Approximate values: calculated results with some random noise added.

For the VBM of the first layer relative to the second layer of the junction between Al0.5625Ga0.4375As0.6875P0.3125 and GaAs on a (001) GaAs substrate, approximate HSE06 + spin-orbit coupling yields -0.27 eV.
For AlAs0.4375P0.5625/GaP0.875Sb0.125 on GaAs(110), we find the approximate HSE06 + spin-orbit coupling VBM of the first layer relative to the second layer to be about -0.4 eV.
For a system consisting of InAs/AlP0.1875Sb0.8125 on InAs(001), the approximate HSE06 + spin-orbit coupling VBM of the first layer relative to the second layer is about -0.30 eV.
Result for the junction between Hg0.1875Mg0.8125S0.1875Se0.8125 and CdS1−xSex (x = 0.5625) on a (001) CdS0.4375Se0.5625 substrate, approximate HSE06 + spin-orbit coupling level, VBM of the first layer relative to the second layer: -0.2 eV.
The VBM of the first layer relative to the second layer that approximate HSE06 + spin-orbit coupling assigns to the junction between AlAs1−xSbx (x = 0.6875) and Hg0.375Zn0.625S0.25Se0.75 on a (110) InP substrate is 0.6 eV.
The approximate dielectric-dependent hybrid + spin-orbit coupling value of the VBM of the first layer relative to the second layer for the junction between BaxPb1−xSnO3 (x = 0.5) and SrZrxHf1−xO3 (x = 0.75) on a (001) Ba0.5Pb0.5SnO3 substrate is about 0.39 eV.
When PbTiO3/SrSnO3 on PbTiO3(001) is treated with approximate dielectric-dependent hybrid + spin-orbit coupling, the VBM of the first layer relative to the second layer is 1.82 eV.
For reference, the approximate dielectric-dependent hybrid + spin-orbit coupling VBM of the first layer relative to the second layer for PbTiO3/La0.5Bi0.5ScO3 on PbTiO3(001) is 0.2 eV.
If approximate dielectric-dependent hybrid + spin-orbit coupling is used for SrHfO3/SrZrO3 on SrHfO3(001), the resulting VBM of the first layer relative to the second layer is 0.01 eV.
The table lists the approximate HSE06 + spin-orbit coupling VBM of the first layer relative to the second layer for the junction between InxAl1−xN (x = 0.3125) and AlxGa1−xN (x = 0.125) on a (0001) GaN substrate (remark: this method failed a lab check: barrier for holes) as 0.13 eV.
Q: What is the approximate HSE06 + spin-orbit coupling VBM of the first layer relative to the second layer for the junction between AlxGa1−xSb (x = 0.875) and InAs on a (110) GaSb substrate? A: about 0.1 eV.
If approximate HSE06 + spin-orbit coupling is used for AlAs/AlP0.75Sb0.25 on GaAs(001), the resulting VBM of the first layer relative to the second layer is about -0.1 eV.
For the VBM of the first layer relative to the second layer of GaAs0.5Sb0.5/AlAs0.3125Sb0.6875 on InP(001), approximate HSE06 + spin-orbit coupling yields 0.2 eV.
